Machine-learning estimates, not calculations

estimated hybrid DFT (HSE06) run on diamond cubic elemental silicon, substitutional carbon impurity complexed with a substitutional silver impurity finished: association energy for Ag_Si⁻¹ + C_Si⁰ ⇌ (Ag_Si–C_Si)⁻¹ (isolated defects minus complex) = 0.91 eV